Estimated by a model fitted to DFT

* Zr(0001) on V-ended V2AlC(0001) (211 MAX structure): ML-r²SCAN+rVV10 (remark: this method has passed no lab check, and failed one on pairs that react) work of separation 4.36 J/m²
* B$_{27}$-TiB(101)/413 MAX phase AlTi$_{4}$N$_{3}$(0001) interface: ML-r²SCAN+rVV10 work of separation 4.66 J/m²
* Fm-3m Au(110) on P63/mmc AgCoO2(10-10): ML-r²SCAN+rVV10 (remark: this method failed a lab check: work of separation) work of separation 1.29 J/m²
* CaCu5-type ThIr$_{5}$(0001)/cubic Cu$_{3}$Au(111) interface: ML-r²SCAN+rVV10 work of separation 4.17 J/m²